Estimates, from a fitted model

Columns: ML-estimated Debye temperature [K]; ML-estimated average atomic volume [Å³]
lutetium copper arsenide LuCu2As 280 16.07
dysprosium tungsten carbide DyWC4 460 11.48
Si0.2Ge0.8O2 420 12.73
intermetallic V3Bi2 190 19.77
intermetallic Yb2YCu 160 29.6
YbTa3S6 280 19.23
KHfCuSe3 190 23.9
Nb7Hf3 190 19.37
intermetallic CoMo2 440 13.85
intermetallic Mn0.83Zn3.17 330 14.70
zinc nickel phosphide ZnNi2P2 360 13.06
RbAgPTe3 130 32.9
barium thulium magnesium oxide BaTm2MgO5 410 13.70
SbInAs4H4 200 19.48
Ba3Ru2O7 350 14.72
potassium cobalt oxide K5Co2O6 270 18.00
YNi10Fe2 410 12.40
erbium lutetium antimonide Er0.97Lu0.03Sb 230 28.6
intermetallic Re0.51Mo0.49 380 15.05
calcium iron oxide Ca3Fe2O6 470 12.43
intermetallic Hf2.6Sn0.4Ni2 290 17.00
intermetallic CaCr13 520 13.21
YGeAu2 170 19.32
Ag2Au 210 16.93
palladium rhodium germanide Pd0.0324Rh1.0476Ge 340 14.81
iron silicide Fe0.16Si0.84 680 14.24
P63/mmc YNi2Sn 310 17.32
Li3CrC6N6 290 15.44
Ti2Cd2Sb2OF2 230 17.98
intermetallic Cd11Rh2 210 20.3
holmium indium arsenide Ho2InAs3 260 23.8
YbAgP2O7 380 12.72